Estimates from a network trained on simulations.

| crystal | theory | remark | predicted gap with tail states [eV] |
|---|---|---|---|
| amorphous Sb46La35Al19 oxide | ML-HSE06 hybrid DFT | a learned potential made the glass | 4.35 |